Hf (10-10)/monolayer GaTe junction
functional: ML-r2SCAN+rVV10 with HSE06 band edges
remark: this method failed a lab check
n-type SBH: 1.20 eV

LiBaCu4V3O13 (space group P212121, #19)
functional: ML-r2SCAN+U
shear modulus μ: 38.4 GPa

GaSb/In0.625Ga0.375As0.5625P0.4375, pseudomorphic on InP(110)
functional: ML-HSE06 with spin–orbit coupling
remark: this method failed a lab check
electron barrier from GaSb into In0.625Ga0.375As0.5625P0.4375: -0.59 eV

ScAlO3 (space group Pnma, #62), iron substitutional on scandium (Fe_{Sc}), in the growth that favours it most
functional: ML-r2SCAN with HSE06 band edges
remark: further charges may be stable
ΔH_f (E_F = E_VBM + E_g/2): 0.63 eV